Estimates, from a fitted model

For each compound: ML-estimated band gap [electron-volts]; ML-estimated shear modulus μ [GPa]
BaVS2 1.21 33
EuGeO<sub>3</sub>F 3.62 49
In8S3.73Te11.27 1.21 13
Nd(GaO<sub>3</sub>)(SO<sub>4</sub>)·3H<sub>2</sub>O 5.92 24
Cs<sub>1.98</sub>Tl<sub>0.02</sub>NaFeCl<sub>6</sub> 2.25 10
LiBi3O5 2.69 25
Ce<sub>0.6</sub>Y<sub>0.4</sub>O<sub>1.9</sub> 3.26 80
Rh0.05Al0.95CrF6 3.96 51
Y<sub>0.1</sub>Sm<sub>0.9</sub>F<sub>3</sub> 9.42 45
Na<sub>2</sub>Cd<sub>0.98</sub>Zn<sub>0.02</sub>Ge<sub>2</sub>Se<sub>6</sub> 2.35 11
HoSc<sub>0.4</sub>Er<sub>0.6</sub>O<sub>3</sub> 5.53 80
CoBrCl 3.66 10
PrP<sub>5</sub> (P2<sub>1</sub>/m, No. 11) 0.65 30
Sb<sub>3</sub>S<sub>2</sub>NO<sub>11</sub> 4.14 18
CdH<sub>3</sub>C<sub>1.2</sub>Si<sub>0.8</sub>ON<sub>3</sub>Cl<sub>2</sub> 4.72 10
In0.98Hg0.02Bi2S4Cl 1.54 22
K2Ga3AgSe6 1.94 14
CuAsS<sub>3</sub> (P4<sub>2</sub>/mnm, No. 136) 1.69 17
Hg<sub>0.95</sub>Zn<sub>0.05</sub>Te (F-43m, No. 216) 0.14 15
K<sub>8</sub>SiS<sub>6</sub> 3.12 9
SbN 1.38 43
Cr<sub>0.94</sub>Mn<sub>0.06</sub>GeTe<sub>3</sub> 0.38 18
TlPb2Br5 3.26 8
Zn0.92Mn0.08Te (F-43m) 2.30 22